Surrogate-model predictions for materials that may not exist (not simulated directly):

Calculations on triclinic La₄Sn₆Te₃As₃Se₁₀ (P1̄) with ML-r²SCAN yield a λ_dip (reflectance) of 508 nm.